Estimated by a model fitted to DFT

ML-estimated r2SCAN+rVV10 predicts that Ni(100) [Fm-3m] on As(0001) [R-3m] has a work of separation of 2 J/m^2.
ML-estimated r2SCAN+rVV10 predicts that CeO₂(110) [Fm-3m] on GdGaO₃(100) [Pnma] has a work of separation of 1.9 J/m^2.
ML-estimated r2SCAN+rVV10 predicts that Nb₃Te(110) [Pm-3n] on CaTi₂O₄(001) [Cmcm] has a work of separation of 2.5 J/m^2.
ML-estimated r2SCAN+rVV10 gives Fd-3m ZrW2(110) on F-43m BeTe(110) (remark: this method failed a lab check: work of separation) a work of separation of 2.6 J/m^2.